Calculated results with some random noise added

Task: estimate the approximate HSE06 result for a complex of a single N atom replacing O and the O vacancy at nearest-neighbour separation in monoclinic ZrO2 (space group P21/c).
Answer: transition level below conduction band (+4/+1) 3.37 eV

Q: What does approximate HSE06 give for Be on C's site next to Ge on C's site in diamond (C) (remark: at or just beyond a band edge in HSE06)?
A: The +1/0 transition level relative to the CBM (downward) is 5.21 eV.

Task: estimate the approximate HSE06 result for substitutional As on the Ga sublattice next to Si on the Ga site in zinc-blende GaAs.
Answer: distance of the +3/+2 level below the conduction band 1.15 eV

Task: estimate the approximate HSE06 result for the nearest-neighbour configuration of Ba substituting for Hf and the Sn_Hf substitutional defect in monoclinic HfO2.
Answer: distance of the -1/-2 level below the conduction band 3.72 eV

Task: estimate the approximate HSE06 result for C substituting for O adjacent to Si occupying one Al site in alpha-Al2O3.
Answer: ε(+2/+1) measured down from the conduction band edge 5.65 eV

Task: estimate the approximate HSE06 result for the Si monovacancy with one C atom in place of a host Si atom as its nearest neighbour in diamond cubic Si (space group Fd-3m).
Answer: 0/-1 thermodynamic level below the CBM 1.23 eV

Task: estimate the approximate HSE06 result for Mg on Si's site next to P on Si's site in β-Si3N4.
Answer: charge transition level (-1/-3) below the conduction band minimum 0.85 eV

Task: estimate the approximate HSE06 result for Mg on Zn's site next to interstitial F in crystalline InGaZnO4, with Ga and Zn ordered in rows (remark: Mg_Zn–F_i(+1) can rearrange into a lower defect; Mg_Zn–F_i can rearrange into a lower defect; the host may rearrange around Mg_Zn–F_i(+1)).
Answer: distance of the +1/0 level below the conduction band 3.1 eV

Task: estimate the approximate HSE06 result for a vacancy of C next to a vacancy of C in 4H-SiC (space group P63mc).
Answer: energy of the +4/+3 transition below the conduction band bottom 2.78 eV

Task: estimate the approximate HSE06 result for the Y_Ca-V_F pair in fluorite CaF2 (remark: at or just beyond a band edge in HSE06).
Answer: energy of the -1/-2 transition below the conduction band bottom -0.03 eV

Q: What does approximate HSE06 give for N on O's site next to interstitial Li in β-Ga2O3?
A: The ε(+2/+1) measured down from the conduction band edge is 2.94 eV.

Task: estimate the approximate HSE06 result for the F-on-O substitution in the first coordination shell of the Sb_Sn substitutional defect in rutile SnO2 (space group P42/mnm) (remark: at or just beyond a band edge in HSE06).
Answer: transition level below conduction band (+2/0) -0.16 eV

Q: What does approximate HSE06 give for Si on Hf's site next to interstitial O in Hf0.5Zr0.5O2 in hafnia's polar orthorhombic form, with Hf and Zr in alternate (001) planes (remark: some electrons of Si_Hf–O_i(-4) may be the host's own; Si_Hf–O_i(-4) may not be converged)?
A: The -2/-4 level below the conduction band minimum is 0.11 eV.